Ca4PtGe3 (Pmm2, #25)
functional: ML-r²SCAN
reflectance (450 nm): 41.8 %

Cu2HgSnSe4 (P-42m, #111)
functional: ML-r²SCAN
reflectance (450 nm): 26.7 %

Cu7As2Te (I4/mmm, #139)
functional: ML-r²SCAN
reflectance (450 nm): 43.1 %

HfIrCo (Cmcm, #63)
functional: ML-r²SCAN
reflectance (450 nm): 51.6 %